# Neural-network predictions (not simulated directly)

At the ML-r2SCAN+U level, MnV2CuTe2O11 [Pmn21] shows a bulk modulus K of 56 GPa.
At the ML-r²SCAN level, Mn₂Mo₂C₃ [No. 12] shows a bulk modulus K of 196 GPa.
According to ML-r²SCAN, Ti₂Ni₂Pt [No. 38] has a bulk modulus K of 198 GPa.
At the ML-r²SCAN level, Cs₃GdF₆ [No. 87] shows a bulk modulus K of 27 GPa.
At the ML-r²SCAN level, Al₂Zn₂Rh₇W₇ [No. 143] shows a bulk modulus K of 255 GPa.
According to ML-r²SCAN, NbNi₃Pt₃Au₂ [No. 70] has a bulk modulus K of 215 GPa.
According to ML-r²SCAN, ZrTaCo₃Si₅ [No. 187] has a bulk modulus K of 200 GPa.
According to ML-r2SCAN+rVV10, Mg2TiHfN4 [Pc] has a bulk modulus K of 168 GPa.
According to ML-r²SCAN, NiPd₁₄Te [No. 38] has a bulk modulus K of 168 GPa.
According to ML-r2SCAN+rVV10, SrTcSn₉Hg₁₀Te₄S₂₀ [No. 1] has a bulk modulus K of 28 GPa.
According to ML-r²SCAN, Sr₃Y₂TiIr₂Rh₆ [No. 156] has a bulk modulus K of 110 GPa.
According to ML-r²SCAN, Sc6Zn3Cu2Tc [Cmmm] has a bulk modulus K of 93 GPa.
According to ML-r²SCAN, ZnSiTeO6 [P-31c] has a bulk modulus K of 165 GPa.
According to ML-r²SCAN, MoSi₂O₇ [No. 30] has a bulk modulus K of 28 GPa.
According to ML-r²SCAN, SrSnAs₂ [No. 43] has a bulk modulus K of 38 GPa.
According to ML-GGA-PBEsol, HfTi₃C₄ [No. 8] has a bulk modulus K of 244 GPa.
According to ML-r²SCAN, NiPtCuSn [Pmmm] has a bulk modulus K of 182 GPa.
According to ML-r²SCAN, LaTi₉Sb₆Ir₆Ru₈ [No. 10] has a bulk modulus K of 190 GPa.
According to ML-r²SCAN, TbWC2 [Pnma] has a bulk modulus K of 220 GPa.
According to ML-r²SCAN, Mg₄ZnHgTe₆ [No. 13] has a bulk modulus K of 37 GPa.
According to ML-r²SCAN, NdGeSbO₆ [No. 13] has a bulk modulus K of 161 GPa.
At the ML-r²SCAN level, Mn₃Fe₂Ru₃W₄ [No. 225] shows a bulk modulus K of 236 GPa.
According to ML-r2SCAN+U, Al4Fe2Si6O21 [I-42m] has a bulk modulus K of 147 GPa.
At the ML-r2SCAN+rVV10 level, Th₁₄SbAs₆O₇N₇ [No. 143] shows a bulk modulus K of 123 GPa.